## Y₃O₃(OH)Se (C2)
ML-G0W0 with spin-orbit coupling results
predicted band gap: 3.82 eV

## N₂CoH₄ (Cmcm)
ML-GW (G₀W₀@r2SCAN) results
predicted band gap: 2.37 eV

## NH4CoPO4·H2O (Pnma)
ML-HSE06 results
predicted band gap: 4.80 eV

## Ba₃La₂ZrI₆F₁₀ (Fm-3m)
an ML model of an optimally tuned hybrid with spin-orbit coupling results
predicted band gap: 5.33 eV

## TlErP₂Se₆ (P2₁)
ML-HSE06 results
remark: 4f levels left out
predicted band gap: 2.22 eV

## Rb₃P₂Br₉ (P-3m1)
ML-HSE06+D3 results
predicted band gap: 2.04 eV

## Cs₈Li₅K₃Te₈ (P-6m2)
ML-HSE06+D3 results
predicted band gap: 2.53 eV

## Ba2SrAl4Ga2Te12 (Pm)
ML-G0W0 with spin-orbit coupling results
predicted band gap: 2.07 eV